{"compound": "orthorhombic Sn2Sb3Au5Se6", "space_group": "Fmm2", "method": "ML-HSE06 hybrid DFT", "predicted minimum vertical gap between the valence and conduction bands [eV]": 1.00}
{"compound": "tetragonal Ac6Sb4O12Te3", "space_group": "I4/m", "method": "ML-HSE06 hybrid DFT", "predicted minimum vertical gap between the valence and conduction bands [eV]": 1.57}
{"compound": "SnLaCrMnO6", "space_group": "Pc", "method": "ML-HSE06 hybrid DFT", "predicted minimum vertical gap between the valence and conduction bands [eV]": 2.78}
{"compound": "orthorhombic Sr2SnO2F2", "space_group": "Pnma", "method": "ML-r2SCAN+rVV10", "predicted minimum vertical gap between the valence and conduction bands [eV]": 3.14}